Machine-learning estimates, not calculations

Calculations on the Pt₃Si(110)/W₅Si₃(101) interface with ML-predicted r2SCAN+rVV10 yield a work of separation of 3.82 J/m².

With ML-predicted r2SCAN+rVV10, we obtain for the ZnGa₂O₄(001)/AgMg(110) interface (remark: this method failed a lab check: a work of adhesion's change between two substrates) a work of separation of 1.28 J/m².

Calculations on the Zn(0001)/Ag₂MoO₄(110) interface with ML-predicted r2SCAN+rVV10 (remark: this method failed a lab check: work of separation) yield a work of separation of 1.14 J/m².

With ML-predicted r2SCAN+rVV10, we obtain for the Mo₂N(101)/Ca(111) interface a work of separation of 2.45 J/m².

With ML-predicted r2SCAN+rVV10, we obtain for P63/mmc Cr2AlC(0001) on I4/mmm TiAl3(101) a work of separation of 4.35 J/m².

With ML-predicted r2SCAN+rVV10, we obtain for the SrTl(100)/Lu(0001) interface a work of separation of 2.18 J/m².

Calculations on the Ti₃InN(110)/ScAl₃(110) interface with ML-predicted r2SCAN+rVV10 yield a work of separation of 4.44 J/m².

With ML-predicted r2SCAN+rVV10, we obtain for the MoC(101̄0)/La₄Ti₃O₁₂(0001) interface (remark: this method failed a lab check: work of separation) a work of separation of 0.75 J/m².

With ML-predicted r2SCAN+rVV10, we obtain for R-3m CaCN2(01-12) on I4/mmm Ba2HfS4(001) a work of separation of 0.48 J/m².

With ML-predicted r2SCAN+rVV10, we obtain for the Ti₅Si₃(0001)/cubic C(111) interface (remark: this method failed a lab check: work of separation) a work of separation of 5.06 J/m².

Calculations on R-3m B6As(10-11) on F-43m TiPtSn(110) with ML-predicted r2SCAN+rVV10 yield a work of separation of 2.55 J/m².

With ML-predicted r2SCAN+rVV10, we obtain for the BaTe₃(001)/SrSnO₃(010) interface a work of separation of 0.41 J/m².